A fitted model's guesses for known or invented materials.

When ZrMgIn2 (space group P4/mmm) is calculated with ML-DFT-r2SCAN, the reflectance at a wavelength of 633 nm is 52.7 %.
We ran ML-DFT-r2SCAN on NiIrAs2 (space group Pmc2_1) and found that its reflectance at a wavelength of 633 nm is 51.6 %.
We ran ML-DFT-r2SCAN on ZrNiRh (space group Cmcm) and found that its reflectance at a wavelength of 633 nm is 56.3 %.
We ran ML-DFT-r2SCAN on Rh2Pt5Sn3 (space group Ibam) and found that its reflectance at a wavelength of 633 nm is 58.9 %.
We ran ML-r2SCAN+rVV10 on Sr2AgV2 (space group C2/m) and found that its reflectance at a wavelength of 633 nm is 51.2 %.
When Ni3ZnSi (space group Pm-3m) is calculated with ML-DFT-r2SCAN, the reflectance at a wavelength of 633 nm is 57.3 %.
We ran ML-DFT-r2SCAN on MnPd4Zn3 (space group Pmmm) and found that its reflectance at a wavelength of 633 nm is 60.3 %.
When Ga2Fe5Ir3Pt4 (space group Cmmm) is calculated with ML-DFT-r2SCAN, the reflectance at a wavelength of 633 nm is 59.4 %.
When Ca3Cu2Sn3 (space group Cmcm) is calculated with ML-DFT-r2SCAN, the reflectance at a wavelength of 633 nm is 50.9 %.
We ran ML-DFT-r2SCAN on YTiZn3CuRh (space group P-1) and found that its reflectance at a wavelength of 633 nm is 57.6 %.
When Sc10Ag2Rh5Au3 (space group P2/m) is calculated with ML-DFT-r2SCAN, the reflectance at a wavelength of 633 nm is 51.6 %.
When AuZn6Ga12 (space group R-3) is calculated with ML-DFT-r2SCAN, the reflectance at a wavelength of 633 nm is 80.0 %.